# Approximate values from a learned model for known or invented materials (not simulated directly)

According to ML-r2SCAN+rVV10 with HSE06 band edges, face-centered cubic Ag(100) on top of tetragonal Zr3GeO8(001) (remark: this method failed a lab check) has an electron injection barrier of 1.16 eV.
At the ML-DFT (r2SCAN) level, Zn2HfGeO6 (P21/c) shows an εs of 27.0.
At the ML-DFT (r2SCAN) level, a (1-11)-oriented Sc2Te5O13 surface (P-1) shows a valence band maximum below the vacuum level of 6.23 eV.
According to ML-DFT (r2SCAN), NiAg3Al6 (Pnnm) has a bulk modulus of 107 GPa.